According to ML-r2SCAN+rVV10, amorphous Hf0.45Al0.42Ti0.13O1.79 (remark: a learned potential made the glass) has a modulus of elasticity of 150 GPa.

At the ML-r2SCAN+rVV10 level, amorphous Nb94La6 oxide (remark: a learned potential made the glass) shows a modulus of elasticity of 65 GPa.

According to ML-r2SCAN+rVV10, amorphous carbon-hydrogen (80 at.% C and 20 at.% H, 2.171 g/cm3) (remark: a learned potential made the glass) has a modulus of elasticity of 240 GPa.

According to ML-r2SCAN+rVV10, amorphous Ti61Nb30Si9 oxide (remark: a learned potential made the glass) has a modulus of elasticity of 97 GPa.

At the ML-r2SCAN+rVV10 level, amorphous BScOxNy (B:Sc = 91:9, O:N = 42:58) (remark: a learned potential made the glass) shows a modulus of elasticity of 105 GPa.

According to ML-r2SCAN+rVV10, amorphous Si-C-H (23 at.% C and 19 at.% H, balance Si, 2.223 g/cm3) (remark: a learned potential made the glass) has a modulus of elasticity of 116 GPa.

At the ML-r2SCAN+rVV10 level, amorphous LiYBOxNy (Li:Y:B = 73:21:6, O:N = 90:10) (remark: a learned potential made the glass) shows a modulus of elasticity of 81 GPa.

According to ML-DFT-r2SCAN, amorphous Fe0.06Si0.69B0.25 (remark: a learned potential made the glass; the modulus is about 15% above a fully relaxed glass's) has a modulus of elasticity of 110 GPa.

At the ML-r2SCAN+rVV10 level, amorphous BZrOxNy (B:Zr = 72:28, O:N = 50:50) (remark: a learned potential made the glass) shows a modulus of elasticity of 104 GPa.

According to ML-r2SCAN+rVV10, amorphous Ag0.19Sb0.3Se0.05S0.46 (remark: a learned potential made the glass) has a modulus of elasticity of 27.3 GPa.

According to ML-r2SCAN+rVV10, amorphous AlSnSiTaOxNy (Al:Sn:Si:Ta = 40:37:17:6, O:N = 64:36) (remark: a learned potential made the glass) has a modulus of elasticity of 137 GPa.

According to ML-r2SCAN+rVV10, amorphous Al0.47Ca0.37Si0.16O1.395 (remark: a learned potential made the glass) has a modulus of elasticity of 90 GPa.